# Learned estimates of DFT results for possibly hypothetical materials (not simulated directly)

[ML-r2SCAN with hybrid band edges] amorphous Zr0.8Dy0.2O1.5 on GaN (remark: a learned potential made the glass; this method failed a lab check; 4f levels left out): conduction band offset (barrier for electrons) = 1.24 eV
[ML-r2SCAN with hybrid band edges] amorphous Al0.9Ge0.1O1.55 on GaN (remark: a learned potential made the glass; this method failed a lab check): conduction band offset (barrier for electrons) = 2.35 eV
[ML-r2SCAN with hybrid band edges] amorphous Y0.9Nb0.1O1.6 on 4H-SiC (remark: a learned potential made the glass; this method failed a lab check): conduction band offset (barrier for electrons) = -0.11 eV
[ML-r2SCAN with hybrid band edges] amorphous Ga0.6P0.4O1.9 on SiGe (remark: a learned potential made the glass; this method failed a lab check): conduction band offset (barrier for electrons) = 1.57 eV
[ML-r2SCAN with hybrid band edges] gallium nitride–amorphous Y0.6Ta0.4S1.9 interface (remark: a learned potential made the glass; this method failed a lab check): conduction band offset (barrier for electrons) = 0.87 eV
[ML-r2SCAN with hybrid band edges] gallium nitride–amorphous Sc0.6La0.4O1.5 interface (remark: a learned potential made the glass; this method failed a lab check): conduction band offset (barrier for electrons) = 1.74 eV
[ML-r2SCAN with hybrid band edges] gallium nitride–amorphous LaO1.09N0.27 interface (remark: a learned potential made the glass; this method failed a lab check): conduction band offset (barrier for electrons) = 0.78 eV
[ML-r2SCAN with hybrid band edges] 1L-WS2–amorphous B2Ge2O7 interface (remark: a learned potential made the glass; this method failed a lab check): conduction band offset (barrier for electrons) = 1.60 eV
[ML-r2SCAN with hybrid band edges] amorphous Sc0.7Si0.3O1N0.43 on 4H-SiC (remark: a learned potential made the glass; this method failed a lab check): conduction band offset (barrier for electrons) = 0.85 eV
[ML-r2SCAN with hybrid band edges] silicon–amorphous Nb0.9Hf0.1O2.45 interface (remark: a learned potential made the glass; this method failed a lab check): conduction band offset (barrier for electrons) = 0.21 eV
[ML-r2SCAN with hybrid band edges] SiGe–amorphous Si0.8Hf0.2O1.45N0.36 interface (remark: a learned potential made the glass; this method failed a lab check): conduction band offset (barrier for electrons) = 2.81 eV
[ML-r2SCAN with hybrid band edges] gallium nitride–amorphous Ga0.6Ti0.4O1.7 interface (remark: a learned potential made the glass; this method failed a lab check): conduction band offset (barrier for electrons) = 1.17 eV
[ML-r2SCAN with hybrid band edges] gallium phosphide–amorphous SixZr1−xO2 (x = 0.6) interface (remark: a learned potential made the glass; this method failed a lab check): conduction band offset (barrier for electrons) = 2.20 eV
[ML-r2SCAN with hybrid band edges] gallium nitride–amorphous Ti0.6Ba0.4O1.6 interface (remark: a learned potential made the glass; this method failed a lab check): conduction band offset (barrier for electrons) = 1.62 eV
[ML-r2SCAN with hybrid band edges] Si3Ge–amorphous TaO1.52P0.65 interface (remark: a learned potential made the glass; this method failed a lab check): conduction band offset (barrier for electrons) = 0.74 eV
[ML-r2SCAN with hybrid band edges] SiGe–amorphous Si0.8Sm0.2O1.9 interface (remark: a learned potential made the glass; this method failed a lab check; 4f levels left out): conduction band offset (barrier for electrons) = 3.11 eV